Machine-learning estimates, not calculations

[estimated HSE06] monoclinic HfO2, interstitial iron paired with a nitrogen atom at an interstitial site (remark: shallow levels aren't counted): location of ε(+2/+1) above the valence band edge = 2.09 eV